Formula & Space group & Case & Functional & Remark & Result \\
\hline
Ca$_2$OSe & Cmc2$_1$, no. 36 & calculated at 300 K & ML-r2SCAN & - & isotopically pure lattice thermal conductivity 4.2 W/(m K) \\
glassy 54Al$_2$O$_3$-35Ta$_2$O$_5$-11Ga$_2$O$_3$ (mol%) & - & - & ML-r²SCAN+rVV10 & a learned potential made the glass & density 5.52 g/cm³ \\
a-Al$_2$O$_3$ covered by crystalline W$_3$AlC$_4$, interfacial oxygen 4.5 nm⁻² & - & - & ML-r2SCAN & a learned potential made the glass & unrelaxed work of separation 2.36 J/m² \\
Ca$_2$HgWO$_6$ & P-1, no. 2 & - & ML-r²SCANh & - & estimated band gap 3.40 eV \\
Y$_3$Se & R-3m, no. 166 & - & ML-r²SCAN+rVV10 & - & estimated band gap 0.00 eV \\
amorphous As34Ge5Se55S6 & - & - & ML-r²SCAN+D3 & a learned potential made the glass & formation energy -0.05 eV/atom \\
Pt$_2$In$_4$P$_3$ & P6$_3$/mmc, no. 194 & - & ML-PBEsol & - & formation energy -0.38 eV per atom \\
ZrNbMn$_4$(0001) & P3m1, no. 156 & - & ML-r2SCAN & - & adsorption energy of O by r2SCAN -2.46 eV \\
Pt & - & Sr as a dilute alloying solute & ML-r2SCAN & - & heat of solution from its element -0.43 eV \\
Y$_2$MnCrO$_6$ & P2$_1$/c, no. 14 & - & ML-r²SCAN+U & without LO-TO splitting & highest zone-center phonon frequency 655 cm⁻¹ \\
Sc$_2$HgPdO$_6$ & P2$_1$/c, no. 14 & - & ML-r2SCAN & - & mean lattice thermal conductivity with one isotope of each element at 300 K by the Boltzmann equation in r2SCAN 2.90 W/(m K) \\
TaCrPO & P4/nmm & - & ML-PBEsol & - & resistivity at 300 K 67 μΩ cm \\
glassy 71SiO$_2$-20Sc$_2$O$_3$-9B$_2$O$_3$ (mol%) & - & - & ML-r²SCAN+rVV10 & a learned potential made the glass & formation energy -3.13 eV/atom \\
Ta$_4$Cr$_2$Si$_7$Ni$_{16}$ & P3m1, no. 156 & - & ML-r2SCAN & - & plasma frequency 1.44 eV \\
CaPtO$_3$(011)/Er$_2$O$_2$Se(01-11) interface & - & - & ML-r²SCAN+rVV10 & this method failed a lab check & work of separation 1.53 J/m² \\
a-ZrO$_2$ covered by crystalline Zr$_3$HfN$_4$ & - & - & ML-r2SCAN & a learned potential made the glass; this method failed a lab check & effective work function 3.44 eV \\
Ta3Mo on amorphous HfO2 with 4.5 O/nm² between them & - & - & ML-r2SCAN & a learned potential made the glass & unrelaxed work of separation 3.38 J/m² \\
Hg$_2$Ge$_2$AsP$_3$ & C2, no. 5 & O$_\text{i}$ defect & an ML model of the study of a defect (r²SCAN, against HSE06's band edges) & further charges may be stable & defect's formation energy in mid-gap, under the growth that favours it 1.67 eV \\
Mo & - & Ti as a dilute alloying solute & ML-r2SCAN & - & heat of solution from its element -0.98 eV \\
MnFe3 & Pmmn & (001) surface & ML-r2SCAN & - & work function 4.49 eV \\
CaY2AlN & P4/mmm & (112) surface & ML-r²SCAN+rVV10 & - & work function 2.66 eV \\
Cu2MgSiTe2S2 & C2 & F on S's site, in the growth that favours it most & ML-r²SCAN with HSE06 band edges & further charges may be stable & formation energy with Fermi level in mid gap 2.11 eV \\
Sr$_4$GaNi$_2$TeO$_{11}$ & C2/c, no. 15 & - & ML-G0W0 with spin-orbit coupling & - & estimated band gap 1.44 eV \\
Ni$_2$CuSi$_2$ & Cmcm, no. 63 & - & ML-r2SCAN & - & plasma frequency 4.92 eV \\
YCuP$_2$Se$_6$(0001) & R-3, no. 148 & - & ML-r²SCAN+rVV10 & - & ionization potential 6.08 eV \\
La$_2$Th$_2$O$_7$ & Fd-3m, no. 227 & I$_\text{O}$ defect, Δμ at the growth limit of lowest defect ΔH$_f$ & ML-r²SCAN with HSE06 band edges & further charges may be stable & formation energy with Fermi level in mid gap 1.64 eV \\
TiAl$_7$FePd$_3$ & P4/mmm, no. 123 & - & ML-r2SCAN & - & plasma frequency 3.89 eV \\
Ba2Al6Ga2Sb2O19 & C2 & - & ML-r²SCAN+rVV10 & - & static dielectric constant 9.8 \\
Ca$_4$GeN$_4$ & P2$_1$/c, no. 14 & Co$_\text{i}$ defect & an ML model of the study of a defect (r²SCAN, against HSE06's band edges) & further charges may be stable & defect's formation energy in mid-gap, under the growth that favours it 1.92 eV \\
KTa0.75Nb0.25O3/Ba0.5Pb0.5HfO3 on PrScO3(001) & - & - & an ML model of a dielectric-dependent hybrid+SOC & this method failed a lab check & hole barrier from the first layer into the second -0.59 eV \\
C6H20N2O9Pt & P-1 & - & ML-r²SCAN+rVV10 & - & bulk modulus 19.5 GPa \\
BaSrSi & Pnma, no. 62 & - & ML-r2SCAN & - & electronic permittivity 14.6 \\